Source of all values: a machine-learned model estimating the named method's output, not calculations or measurements. Some random noise has been added.

ML-estimated HSE06 binding energy Eb (neutral defects, > 0 is attractive) for an Auᵢ-Zrᵢ pair in zinc-blende SiGe (modeled as an ordered alloy): 1.55 eV.
Evaluating the separation energy per unit area (after relaxation, impurity kept on the side that minimizes the energy) for Cr(110) deposited over 7.3e14 atoms/cm² of O on NbN(110) (rock salt type) (remark: not checked against measurements) with ML-estimated r²SCAN gives 1.88 J m-2.
At the ML-estimated HSE06 level, the binding energy (positive if they attract) (between neutral defects) for the tantalum–silver complex (Ta_Ge–Ag_Ge) in zinc-blende SiGe (F-43m, No. 216, ordered alloy structure) is 1.08 eV.
At the ML-estimated r²SCAN level, the dopant segregation energy for one Mg atom in place of a host Si atom sitting between the Lu film and the Si(001) surface (remark: an idealized interface) is -2.6 eV.
If ML-estimated HSE06 is used for a Se vacancy defect adjacent to a Co-on-W substitution in 2H-tungsten diselenide, the resulting binding energy (positive if they attract) (between neutral defects) is about 1.7 eV.
In the case of an interstitial W atom at the Ta2B/Si(001) interface (remark: an idealized interface), the segregation energy from ML-estimated r²SCAN is -2.7 eV.
Evaluating the binding energy (positive if they attract) (between neutral defects) for C on O's site next to Sr on Zr's site in HfZrO4 (Pc, an ordered alloy) with ML-estimated HSE06 gives 2.37 eV.
The ML-estimated r²SCAN number for the work of separation (relaxed, with the impurity staying on whichever surface gives the lower energy) of an interface holding N at an areal density of 3.7 nm^-2 between CuAu(101) and SnO2(101) (rutile type) (remark: not checked against measurements) is 1.2 J m-2.
Question: For a Bi–Pt defect pair (Bi_{O}–Pt_{i}) in bromellite (BeO), what is the E_bind (positive means attraction) for neutral defects in ML-estimated HSE06? Answer: about 6.20 eV.
Note that the ML-estimated r²SCAN relaxed work of separation for TaC(001) (rock salt type) coated with Au(001), with Ti impurities at 6.3e14 cm⁻² at the boundary (remark: not checked against measurements) is about 2.0 J m-2.
For reference, the ML-estimated HSE06 total complex binding energy (summed formation energies of the neutral constituents minus that of the neutral cluster) for the dopant-decorated vacancy S3NV in diamond-cubic germanium (#227) is 8.2 eV.
The ML-estimated HSE06 value of the pairing energy (positive means attraction) for neutral pair from neutral constituents for interstitial Al next to interstitial Na in diamond cubic Si (Fd-3m) is 1.0 eV.
ML-estimated r²SCAN predicts the relaxed film-substrate work of separation for a film of Bi(0001) on MgB-terminated MgB2(10-14) (aluminium diboride type) with 1.2e15 C atoms per square centimetre at the interface (remark: not checked against measurements) to be 0.25 J m-2.
[ML-estimated HSE06] The Eb for neutral defects (positive if bound) for the Hf_i-B_i complex in zinc blende Si0.5Ge0.5 (ordered alloy) is 1.6 eV.
In ML-estimated HSE06, the pair binding energy for neutral pair from neutral constituents (positive means attraction) associated with a complex of a tungsten dopant on a silicon site and a sulfur dopant on a germanium site in zinc-blende Si0.5Ge0.5 (an ordered alloy) is 1.85 eV.
